Estimated by a model fitted to DFT

At the estimated r2SCAN+rVV10 level, the anti-PbCl2-type Cs2S(100)/defect chalcopyrite ZnAl2Se4(100) interface shows an ideal work of separation of 0.3 J m⁻².
At the estimated r2SCAN+rVV10 level, the tetragonal TaAs(001)/tetragonal HfH2(112) interface shows an ideal work of separation of 3 J m⁻².
At the estimated r2SCAN+rVV10 level, the orthorhombic Al4CO4(110)/α-B6O(0001) interface shows an ideal work of separation of 2.1 J m⁻².
At the estimated r2SCAN+rVV10 level, Im-3m Li(110) on Pnma BaI2(001) (remark: this method failed a lab check: work of separation) shows an ideal work of separation of 0.5 J m⁻².
According to estimated r2SCAN+rVV10, P63/mmc Ti2InN(0001) on Pm-3m ScPt3(111) has an ideal work of separation of 5 J m⁻².
According to estimated r2SCAN+rVV10, P21/c Ca3WO6(010) on Pnma LaScO3(001) has an ideal work of separation of 2.6 J m⁻².
According to estimated r2SCAN+rVV10, I-42d ZnSnP2(110) on Fddd InOF(100) has an ideal work of separation of 1.4 J m⁻².
At the estimated r2SCAN+rVV10 level, the β-W(100)/monoclinic Sr2Ru3O10(10-1) interface shows an ideal work of separation of 4.8 J m⁻².
At the estimated r2SCAN+rVV10 level, the hexagonal MoC(10-10)/hexagonal Ru(10-10) interface shows an ideal work of separation of 5.6 J m⁻².
At the estimated r2SCAN+rVV10 level, the orthorhombic CoB(001)/cubic Laves phase YNi2(111) interface shows an ideal work of separation of 3.9 J m⁻².
At the estimated r2SCAN+rVV10 level, the monoclinic Nb2Se3(10-1)/monoclinic TaON(100) interface (remark: this method failed a lab check: work of separation) shows an ideal work of separation of 0.5 J m⁻².
According to estimated r2SCAN+rVV10, the rhombohedral NaTmS2(10-14)/cubic PbTiO3(110) interface has an ideal work of separation of 1 J m⁻².
At the estimated r2SCAN+rVV10 level, the orthorhombic NbB(010)/α-W(110) interface shows an ideal work of separation of 5.1 J m⁻².
According to estimated r2SCAN+rVV10, Pnma GeSe(100) on Pnnm RuP2(010) has an ideal work of separation of 0.8 J m⁻².
At the estimated r2SCAN+rVV10 level, the cubic HfW2(111)/rhombohedral GaF3(0001) interface (remark: this method failed a lab check: work of separation) shows an ideal work of separation of 3.1 J m⁻².
At the estimated r2SCAN+rVV10 level, P63/mmc Tm(0001) on Fddd RuAl2(001) (remark: this method failed a lab check: work of separation) shows an ideal work of separation of 3.3 J m⁻².
At the estimated r2SCAN+rVV10 level, P63/mmc Tc(10-10) on I4/mcm Mo2B(001) shows an ideal work of separation of 5.5 J m⁻².
At the estimated r2SCAN+rVV10 level, the β′-NbRu(111)/hexagonal HfB2(10-11) interface shows an ideal work of separation of 4.6 J m⁻².
At the estimated r2SCAN+rVV10 level, the α-Ta(110)/hexagonal Hf5Al3N(0001) interface shows an ideal work of separation of 4.2 J m⁻².
According to estimated r2SCAN+rVV10, the hcp Tl(0001)/hexagonal Hf5Ge3(10-11) interface has an ideal work of separation of 1.8 J m⁻².
According to estimated r2SCAN+rVV10, the hexagonal Hf(0001)/CsCl-type HoHg(111) interface has an ideal work of separation of 2.8 J m⁻².
At the estimated r2SCAN+rVV10 level, Fm-3m VH2(110) on P3221 SiO2(01-11) (remark: this method failed a lab check: work of separation) shows an ideal work of separation of 1.6 J m⁻².
According to estimated r2SCAN+rVV10, the bcc Mo(110)/hexagonal Na3As(0001) interface (remark: this method failed a lab check: work of separation) has an ideal work of separation of 1.3 J m⁻².
At the estimated r2SCAN+rVV10 level, the hexagonal WC(10-10)/hexagonal Zr(10-11) interface shows an ideal work of separation of 5.2 J m⁻².